A fitted model's guesses for materials that may not exist (not simulated directly).

compound  symmetry  case  theory  remark  result
orthorhombic YHf2Ta  Cmm2  -  ML-r2SCAN  -  plasma frequency 3.22 eV
orthorhombic TlF(001) with a tetragonal Sn(110) overlayer  -  -  ML-r2SCAN+rVV10  this method failed a lab check  work of separation 0.43 J/m²
tetragonal BaIrAsF  P4/nmm  -  ML-r2SCAN  -  formation energy -2.09 eV/atom
Cu alloyed with Br (T = 500 K)  -  -  ML-r2SCAN  -  free energy of segregation to grain boundaries -1.15 eV
FeAl(BO3)2  P-1  at 300 K  ML-r2SCAN+U  -  isotopically pure lattice thermal conductivity 19.5 W/(m K)
hexagonal AlN(10-10)/pyroxene-type BiGaO3(010) heterojunction, fit 3  -  -  ML-r2SCAN+rVV10 with HSE06 band edges  -  valence offset (film less substrate) 0.37 eV
film of GaZr on a-HfO2  -  -  ML-r2SCAN  a learned potential made the glass  unrelaxed work of separation 2.29 J/m²
cubic Ga (gallium)  Pm-3n  Hf at infinite dilution  ML-r2SCAN  -  heat of solution from its element -0.69 eV
chalcopyrite CuAlTe2(110)/tetragonal CuInS2(110) heterojunction  -  -  ML-r2SCAN+rVV10 with HSE06 band edges  -  valence offset (film less substrate) 0.44 eV
KTa0.5Nb0.5O3/Ba0.5Sr0.5ZrO3 interface, pseudomorphic on LaYO3(001)  -  -  an ML model of a dielectric-dependent hybrid with spin–orbit coupling  this method failed a lab check  hole barrier from the first layer into the second 0.60 eV
monoclinic TiGe2O6  C2/c  substitutional Nb on the Ti site, in the growth that favours it most  ML-r2SCAN with HSE06 band edges  further charges may be stable  formation energy with Fermi level in mid gap -0.29 eV
LiIrSb2  Fm-3m  (111) surface  ML-r2SCAN+rVV10  -  surface energy 0.60 J/m2
RhRuBe4  P63/mmc  -  ML-r2SCAN  -  predicted band gap 0.00 eV
trigonal CaSb2O6(10-12) with a monoclinic AlGa3N4(010) [wurtzite (11-20)] overlayer  -  -  ML-r2SCAN+rVV10  this method failed a lab check  work of separation 1.72 J/m²
CsNaSnSi3As6  C2/c  temperature: 300  ML-r2SCAN  -  mean lattice thermal conductivity with one isotope of each element at 300 K by the Boltzmann equation in r2SCAN 0.69 W/(m K)
non-crystalline Al0.69Si0.22La0.09O1.61  -  -  ML-r2SCAN+rVV10  a learned potential made the glass  formation energy -3.22 eV/atom